Approximate values: calculated results with some random noise added.

The table lists the approximate r²SCAN+rVV10 with HSE06 band edges ΔE_c (AlSb relative to PbSe) for Fm-3m PbSe(110) covered by F-43m AlSb(110) as 1.83 eV.
What does approximate HSE06 hybrid DFT give for the shift of the VBO and CBO (In0.5Al0.5P − In0.5Ga0.5P) of Sc substituting for Al, Ga or In at the In0.5Al0.5P/In0.5Ga0.5P(001) interface (areal density 1.55 × 10¹⁴ cm⁻²)? 0.02 eV.
Note on the In-on-Ge defect in atomic layer 4 (site 3, next to 2 Ge and 2 Si atoms) of the Si0.5Ge0.5/amorphous Ti0.50(Si,Ge)0.50 junction, sample 10: ΔE_seg (bulk reference) with approximate r²SCAN (VASP, unrelaxed, k points: 4, spin orbit: False) is 0.0 eV.
The entry for the (P_Se–v_W) defect complex in 2H-tungsten(IV) selenide (remark: P_Se–v_W(0) can rearrange into a lower defect; P_Se–v_W can rearrange into a lower defect) records the approximate HSE06 hybrid DFT association energy (> 0 is attractive) for neutral pair from neutral constituents as 0.23 eV.
Density functional theory with approximate r2SCAN meta-GGA puts the upper bound on the migration barrier in the (0 0 1) plane for vacancy-assisted diffusion of substitutional chlorine on oxygen sites in Al2O3 (aluminum(III) oxide) (#12, θ-phase, charge state +1) (remark: At the highest saddle the closed shell isn't the lowest electronic state) at about 5.66 eV.
The table lists the approximate r²SCAN+rVV10 with HSE06 band edges ΔE_c (TiNBr relative to MoSeS) for TiNBr on MoSeS as about -1.06 eV.
Question: For Y on Al's site next to a vacancy of O in α-Al2O3 (R-3c), what is the association energy (> 0 is attractive) for (Y_Al-v_O)[1+] formed from Y_Al[0] + v_O[1+] in approximate PBE0? Answer: about 0.9 eV.
The association energy (> 0 is attractive) for neutral pair from neutral constituents that approximate HSE06 hybrid DFT assigns to the (Ge_Si–Fe_i) defect complex in c-elemental silicon is about -0.21 eV.
For the association energy (> 0 is attractive) for (Be_Ga-Li_i)[1+] formed from Be_Ga[0] + Li_i[1+] of the (Be_Ga–Li_i) defect complex in monoclinic gallium sesquioxide, approximate r2SCAN meta-GGA yields 0.16 eV.
Checked the approximate HSE06 hybrid DFT metastable donor level (1+/0) below E_c for the (Cd_In–v_P) defect complex in ZB indium monophosphide and got about 1.8 eV.
